According to ML-HSE06 with spin–orbit coupling, the junction between Ga0.875In0.125As and In0.1875Al0.3125Ga0.5P, pseudomorphic on AlP(001) (remark: this method failed a lab check) has a barrier height for electrons going from In0.125Ga0.875As to In0.1875Al0.3125Ga0.5P of 0.05 eV.